Crystal, Functional, Remark, Ec − EF at the interface [eV]
tantalum nitride (10-10) (P-62m) on bismuth diselenide (100) (C2/m), ML-r2SCAN+rVV10 with HSE06 band edges, this method failed a lab check, 0.36
indium(101)/zirconium disulfide monolayer, ML-r2SCAN+rVV10 with HSE06 band edges, this method failed a lab check, 0.28